Values estimated by a neural network for known or invented materials:

ML-DFT-HSE06 gives a S-on-P substitution (S_P) in CuP3O9 (Cc) (remark: further charges may be stable) a charge-state transition level (1+/0) referenced to the VBM of 1.96 eV. ML-DD-RSH-CAM predicts that a Nb-on-vanadium substitution (Nb_V) in YVO4 (Cmcm) (remark: further charges may be stable) has a charge-state transition level (1+/0) referenced to the VBM of 2.29 eV. ML-DFT-HSE06 predicts that a Bi-on-Sn substitution (Bi_Sn) in BaSn2O3 (C2/c) (remark: further charges may be stable) has a charge-state transition level (1+/0) referenced to the VBM of 1.23 eV. ML-DFT-HSE06 predicts that a Cr-on-Zn substitution (Cr_Zn) in ZnGa2GeN4 (I-42m) (remark: further charges may be stable) has a charge-state transition level (1+/0) referenced to the VBM of 2.25 eV. ML-r²SCAN+rVV10 with HSE06 band edges gives interstitial Cd in Cd2MgTe3 (Cc) (remark: further charges may be stable) a charge-state transition level (1+/0) referenced to the VBM of 1.63 eV. ML-DFT-HSE06 gives an Os-on-O substitution (Os_O) in SrAs2O6 (C2/c) (remark: further charges may be stable) a charge-state transition level (1+/0) referenced to the VBM of 2.98 eV. ML-DD-RSH-CAM gives a Ge-on-Mg antisite (Ge_Mg) in MgGeP2 (Pmn21) (remark: further charges may be stable) a charge-state transition level (1+/0) referenced to the VBM of 1.08 eV. ML-DFT-HSE06 predicts that interstitial Na in Na2Ti4O9 (C2/m) (remark: further charges may be stable) has a charge-state transition level (1+/0) referenced to the VBM of 4.23 eV. ML-DD-RSH-CAM gives O vacancy in ScTaO4 (P2/c) (remark: further charges may be stable) a charge-state transition level (1+/0) referenced to the VBM of 4.87 eV. ML-r²SCAN+rVV10 with HSE06 band edges gives a Te-on-Zn antisite (Te_Zn) in ordered Mg0.75Zn0.25Te (C2/c) (remark: further charges may be stable) a charge-state transition level (1+/0) referenced to the VBM of 0.67 eV. ML-r²SCAN with HSE06 band edges gives a P-on-Ge substitution (P_Ge) in Ge2ON2 (Cmc21) (remark: further charges may be stable) a charge-state transition level (1+/0) referenced to the VBM of 4.13 eV. ML-DFT-HSE06 predicts that F on O's site in ZnO (P42/mnm) (remark: further charges may be stable) has a charge-state transition level (1+/0) referenced to the VBM of 2.53 eV. ML-r²SCAN with HSE06 band edges predicts that a vanadium-on-Y substitution in Y2Zr2O7 (Fdd2) (remark: further charges may be stable) has a charge-state transition level (1+/0) referenced to the VBM of 2.82 eV. ML-DFT-HSE06 predicts that a vacancy on the Sb sublattice (V_Sb) in YSb4P9 (P21/c) (remark: further charges may be stable) has a charge-state transition level (1+/0) referenced to the VBM of 0.35 eV. ML-DD-RSH-CAM predicts that N on O's site in La2MgPtO6 (P21/c) (remark: further charges may be stable) has a charge-state transition level (1+/0) referenced to the VBM of 1.64 eV. ML-DFT-HSE06 predicts that a F-on-O substitution (F_O) in M-NdTaO4 (remark: further charges may be stable; 4f levels left out) has a charge-state transition level (1+/0) referenced to the VBM of 4.60 eV. ML-DFT-HSE06 predicts that a Br-on-Se substitution (Br_Se) in Bi2Se3 (Pnma) (remark: further charges may be stable) has a charge-state transition level (1+/0) referenced to the VBM of 1.51 eV. ML-r²SCAN with HSE06 band edges gives an Al-on-Be substitution (Al_Be) in chalcopyrite BeGeP2 (remark: further charges may be stable) a charge-state transition level (1+/0) referenced to the VBM of 1.57 eV. ML-DD-RSH-CAM gives a Cd-on-Se antisite (Cd_Se) in ordered Mg0.25Cd0.375Hg0.375Se (Imm2) (remark: further charges may be stable) a charge-state transition level (1+/0) referenced to the VBM of 1.60 eV. ML-DD-RSH-CAM gives a Pd-on-Sb substitution (Pd_Sb) in KSb (P21/c) (remark: further charges may be stable) a charge-state transition level (1+/0) referenced to the VBM of 0.41 eV. ML-r²SCAN+rVV10 with HSE06 band edges gives an Y-on-Hg substitution (Y_Hg) in Cu2HgSiTe3S (Cm) (remark: further charges may be stable) a charge-state transition level (1+/0) referenced to the VBM of 0.78 eV. ML-DFT-HSE06 gives a Cl-on-O substitution (Cl_O) in Nb2GaCoMo2O14 (P-3) (remark: further charges may be stable) a charge-state transition level (1+/0) referenced to the VBM of 2.77 eV. ML-r²SCAN with HSE06 band edges gives Sm on Ba's site in Ba2InNbO6 (P21/c) (remark: further charges may be stable; 4f levels left out) a charge-state transition level (1+/0) referenced to the VBM of 4.21 eV. ML-r²SCAN with HSE06 band edges gives N on O's site in DyVO4 (I41/amd) (remark: further charges may be stable; 4f levels left out) a charge-state transition level (1+/0) referenced to the VBM of 1.45 eV. ML-r²SCAN with HSE06 band edges gives a Sn-on-Bi substitution (Sn_Bi) in Bi2Si2O7 (C2/m) (remark: further charges may be stable) a charge-state transition level (1+/0) referenced to the VBM of 1.82 eV. ML-r²SCAN+rVV10 with HSE06 band edges predicts that Si on Cd's site in Cd2Si2Sb3P (C2) (remark: further charges may be stable) has a charge-state transition level (1+/0) referenced to the VBM of 0.67 eV. ML-DD-RSH-CAM predicts that an As-on-Ge substitution (As_Ge) in GeS2 (I-42d) (remark: further charges may be stable) has a charge-state transition level (1+/0) referenced to the VBM of 2.34 eV. ML-r²SCAN with HSE06 band edges predicts that a Bi-on-Pb substitution (Bi_Pb) in NaPb2IO6 (Fm-3m) (remark: further charges may be stable) has a charge-state transition level (1+/0) referenced to the VBM of 3.13 eV. ML-r²SCAN+rVV10 with HSE06 band edges predicts that a vacancy on the S sublattice (V_S) in C4H7ClN2Rb2O4S (Imma) (remark: further charges may be stable) has a charge-state transition level (1+/0) referenced to the VBM of 0.69 eV. ML-r²SCAN with HSE06 band edges gives a Sn-on-In substitution (Sn_In) in In6WO12 (R-3) (remark: further charges may be stable) a charge-state transition level (1+/0) referenced to the VBM of 3.59 eV. ML-DFT-HSE06 predicts that a vacancy on the As sublattice (V_As) in Rb2SnAs2O6 (R-3m) (remark: further charges may be stable) has a charge-state transition level (1+/0) referenced to the VBM of 1.66 eV.